These calculated values have been blurred a little, so none is exact

1. 4H-SiC (P63mc), N_C-S_C pair: approximate HSE06 energy of the +1/0 transition above the valence band top 3.39 eV
2. bixbyite In2O3 (Ia-3), substitutional Be on the In sublattice: approximate HSE06 thermodynamic charge transition level (0/-1) from the valence band 0.76 eV
3. α-Al2O3, single Mg atom replacing Al and the Si-on-Al substitution on neighbouring sites: approximate HSE06 ε(0/-2) referenced to the valence band edge 7.71 eV
4. monoclinic HfO2 (P21/c), 1NN complex of substitutional Sn on the Hf site with the Ba_Hf substitutional defect: approximate HSE06 (remark: the host may rearrange around Ba_Hf–Sn_Hf(+1); a lower state of Ba_Hf–Sn_Hf(+1) may be missing; the host may rearrange around Ba_Hf–Sn_Hf(0)) transition level above valence band (+1/0) 1.17 eV